Surrogate-model predictions

| formula | method | remark | work of separation [J/m²] |
|---|---|---|---|
| Co(0001) on top of Ni₂B(101) | ML-r2SCAN+rVV10 | this method has passed no lab check, and failed one on pairs that react | 4.15 |